compound & theory & remark & low-frequency dielectric constant \\
\hline
a-(ZrO2)0.4(SiO2)0.3(TiO2)0.3 & ML-r2SCAN & a learned potential made the glass & 16 \\